Estimates for ideal, clean interfaces

surrogate r2SCAN+rVV10 gives Pbcn Rh2O3(100) on Fm-3m Rb2S(110) an ideal work of separation of 0.89 J m-2.
surrogate r2SCAN+rVV10 predicts that Fd-3m LaPt2(111)/Fm-3m Ni(111) has an ideal work of separation of 3.42 J m-2.
surrogate r2SCAN+rVV10 gives Fd-3m SrPd2(100) on R-3m CuRhO2(11-20) (remark: this method failed a lab check: work of separation) an ideal work of separation of 2.88 J m-2.
surrogate r2SCAN+rVV10 gives R-3c LaAlO3(0001)/P-31m PbSb2O6(11-20) an ideal work of separation of 2.08 J m-2.
surrogate r2SCAN+rVV10 predicts that Pm-3m VIr3(111)/C2/c SrAl4O7(100) (remark: this method failed a lab check: work of separation) has an ideal work of separation of 1.3 J m-2.
surrogate r2SCAN+rVV10 gives Pm-3m FeNi3(110)/R-3m Pt2Te3(0001) an ideal work of separation of 1.97 J m-2.
surrogate r2SCAN+rVV10 gives Fm-3m LaMg3(110)/Cmcm VB(010) an ideal work of separation of 2.89 J m-2.
surrogate r2SCAN+rVV10 predicts that P6_3/mmc PtSn(10-11)/P-3m1 La2O3(0001) (remark: this method failed a lab check: work of separation) has an ideal work of separation of 1.02 J m-2.
surrogate r2SCAN+rVV10 gives I41/amd Mo2N(101) on P6/mmm LaGa2(10-12) an ideal work of separation of 3.66 J m-2.
surrogate r2SCAN+rVV10 gives P-31c Ti6O(10-10)/Fm-3m ScSe(100) an ideal work of separation of 1.91 J m-2.
surrogate r2SCAN+rVV10 predicts that Fd-3m Pd13Te3(100)/P4_2/mnm MgTa2O6(100) (remark: this method failed a lab check: work of separation) has an ideal work of separation of 0.92 J m-2.
surrogate r2SCAN+rVV10 predicts that Fd-3m MgCu2(111) on I-42d CuBS2(103) (remark: this method failed a lab check: work of separation) has an ideal work of separation of 1.49 J m-2.
surrogate r2SCAN+rVV10 predicts that Fm-3m NbC(100) on P4/mmm K2PtCl4(001) (remark: this method failed a lab check: work of separation) has an ideal work of separation of 0.29 J m-2.
surrogate r2SCAN+rVV10 predicts that Pm-3m HfRu(111)/Immm RbO(001) (remark: this method failed a lab check: work of separation) has an ideal work of separation of 0.46 J m-2.
surrogate r2SCAN+rVV10 gives Im-3m W(100)/Fm-3m TbTe(100) an ideal work of separation of 2.66 J m-2.
surrogate r2SCAN+rVV10 predicts that Im-3m K(100) on Im-3m Cr(100) has an ideal work of separation of 0.62 J m-2.
surrogate r2SCAN+rVV10 gives P2_1/c GeS2(001)/Pc Ag2ZnSiS4(010) an ideal work of separation of 0.23 J m-2.
surrogate r2SCAN+rVV10 gives P4/mmm CoPt(101)/C2/c SrAl4O7(100) (remark: this method failed a lab check: work of separation) an ideal work of separation of 0.79 J m-2.
surrogate r2SCAN+rVV10 predicts that Fm-3m Au(111) on I-42m Cu2CdSnTe4(101) (remark: this method failed a lab check: work of separation) has an ideal work of separation of 1.17 J m-2.
surrogate r2SCAN+rVV10 gives Ga-terminated Ti2GaC(0001) covered by Li(110) (remark: this method has passed no lab check, and failed one on pairs that react) an ideal work of separation of 2.04 J m-2.
surrogate r2SCAN+rVV10 predicts that Imma BaAg2(011)/I4/mmm Ba2ZnN2(110) (remark: this method failed a lab check: work of separation) has an ideal work of separation of 0.75 J m-2.
surrogate r2SCAN+rVV10 gives P63/mmc BaNiO3(11-20) on Fm-3m K2PtCl6(100) an ideal work of separation of 0.54 J m-2.
surrogate r2SCAN+rVV10 predicts that P2_13 RhSi(100)/Fm-3m Ir(111) has an ideal work of separation of 4.02 J m-2.
surrogate r2SCAN+rVV10 predicts that I4/mmm Mn2Au(001)/Fm-3m Co2FeSi(110) has an ideal work of separation of 3.68 J m-2.
surrogate r2SCAN+rVV10 predicts that Ti2N(101) covered by Pb(111) (remark: this method has passed no lab check, and failed one on pairs that react) has an ideal work of separation of 1.99 J m-2.
surrogate r2SCAN+rVV10 predicts that P-31m PbSb2O6(11-20)/P4_2/mnm MgF2(101) has an ideal work of separation of 0.84 J m-2.
surrogate r2SCAN+rVV10 gives Fm-3m Ir(111) on P63/mmc Al5C3N(0001) (remark: this method failed a lab check: work of separation) an ideal work of separation of 2.37 J m-2.
surrogate r2SCAN+rVV10 gives Fd-3m HfW2(111) on R-3c Ni3C(10-14) an ideal work of separation of 5.58 J m-2.
surrogate r2SCAN+rVV10 gives Im-3m Nb(110)/Pna2_1 ZnCl2(110) (remark: this method failed a lab check: work of separation) an ideal work of separation of 1.38 J m-2.
surrogate r2SCAN+rVV10 predicts that Fm-3m Ir(110)/P6_3/mmc Ti(10-11) has an ideal work of separation of 6.75 J m-2.
surrogate r2SCAN+rVV10 predicts that I-42m V3S(100)/P4/mmm MnPd(001) has an ideal work of separation of 3.78 J m-2.
surrogate r2SCAN+rVV10 predicts that Fm-3m Rh(111) on Fm-3m Cs2PbCl6(111) (remark: this method failed a lab check: work of separation) has an ideal work of separation of 1.6 J m-2.